Mo4Nb2Ti5 (1-13) surface (space group P-1, #2) | ML-r2SCAN | γ_surf: 2.33 J m-2
aluminum phosphate (0001)/Ca3BN3(110) interface | ML-r2SCAN+rVV10 with HSE06 band edges | band offset VBM(AlPO4) − VBM(Ca3BN3): -5.00 eV
GaAs1−xSbx (x = 0.5625)–ZnxMg1−xSe (x = 0.0625) heterointerface on a (001) ZnS0.25Te0.75 substrate | ML-HSE06 + SOC (remark: this method failed a lab check) | band offset CBM(Zn0.0625Mg0.9375Se) − CBM(GaAs0.4375Sb0.5625): 0.45 eV
amorphous SiO2/HfO2 with a mixed-oxide dipole layer (50% Sc, 50% Zr) | ML-r2SCAN (remark: a learned potential made the glass; this method failed a lab check; the HfO2 is largely crystalline) | threshold voltage shift: -0.088 V
Co6Fe3SmLa6Si8 (space group Imma, #74) | ML-r2SCAN | formation energy per atom: -0.56 eV atom⁻¹
KAuCd2 (space group Cmcm), neutral Cd vacancy, Cd-rich | ML-r2SCAN | formation enthalpy: 0.73 eV
KTaxNb1−xO3 (x = 0.25)–K0.5Na0.5Ta0.5Nb0.5O3 heterointerface on a (001) SrTiO3 substrate | an ML model of a dielectric-dependent hybrid + SOC (remark: this method failed a lab check) | band offset VBM(KTa0.25Nb0.75O3) − VBM(K0.5Na0.5Ta0.5Nb0.5O3): 0.05 eV
GaSc3O6 (space group R-3, #148), nickel replacing gallium | ML-r2SCAN with HSE06 band edges (remark: further charges may be stable) | acceptor level (-/0) above Ev: 1.97 eV
non-crystalline Sb0.14Te0.21Se0.65 | ML-r2SCAN+D3 (remark: a learned potential made the glass) | E_form: 0.01 eV atom⁻¹
C14H8O2 (space group Cm, #8), nitrogen replacing oxygen | ML-HSE06 (remark: further charges may be stable) | donor level (0/+) above Ev: 0.01 eV
AlxGa1−xAs (x = 0.9375)–In0.8125Ga0.1875As0.375P0.625 heterointerface on a (110) Ge0.875Sn0.125 substrate | ML-HSE06 + SOC (remark: this method failed a lab check) | band offset CBM(In0.8125Ga0.1875As0.375P0.625) − CBM(Al0.9375Ga0.0625As): -0.53 eV
BaSnO3/KTa0.5Nb0.5O3 on Sr0.5Ca0.5HfO3(001) | an ML model of a dielectric-dependent hybrid + SOC (remark: this method failed a lab check) | band offset VBM(BaSnO3) − VBM(KTa0.5Nb0.5O3): -0.55 eV